Calculated results with some random noise added

Q: What does approximate HSE06 give for a complex of substitutional La on the Zr site and Y occupying one Zr site at nearest-neighbour separation in Hf0.5Zr0.5O2 in hafnia's polar orthorhombic form, with Hf and Zr in alternate (001) planes?
A: The binding energy (Fermi level at the conduction band's bottom) is -0.24 eV.

Q: What does approximate HSE06 give for Hf substituting for In immediately neighbouring a single Al atom replacing In in bixbyite In2O3?
A: The binding energy (attraction positive) for Al_In(0) + Hf_In(+1) → Al_In–Hf_In(+1) is 0.25 eV.

Task: estimate the approximate HSE06 result for a single Ca atom replacing Al as a nearest neighbour of the N_O substitutional defect in α-Al2O3.
Answer: reaction energy gain for Ca_Al(-1) + N_O(-1) → Ca_Al–N_O(-2) -0.84 eV

Q: What does approximate HSE06 give for a nearest-neighbor pair of a carbon interstitial and an aluminum atom occupying a silicon site in diamond cubic Si (Fd-3m) (remark: Al_Si–C_i(+1) can rearrange into a lower defect; Al_Si–C_i can rearrange into a lower defect)?
A: The +1/0 level relative to the VBM is 0.61 eV.

Task: estimate the approximate HSE06 result for the H interstitial adjacent to an interstitial H atom in InGaZnO4 (P2/m) (an ordered alloy) (remark: at or just beyond a band edge in HSE06).
Answer: position of the +2/0 level above the VBM 3 eV

Q: What does approximate r2SCAN give for the Mo interstitial in the +1 charge state in bulk 2H-WSe2 (unpaired electrons: 5)?
A: The activation energy for migration (within the (0 0 1) plane) is 0.06 eV.

Task: estimate the approximate HSE06 result for the C_O-W_Hf complex in monoclinic HfO2 (remark: C_O–W_Hf(+5) has rearranged away from the named sites; C_O–W_Hf can rearrange into a lower defect).
Answer: complex binding energy for total charge +5 -0.06 eV

Q: What does approximate HSE06 give for substitutional Si on the Hf sublattice in HfSiO4 (I41/amd)?
A: The ε(+1/0) − E_V is 0.09 eV.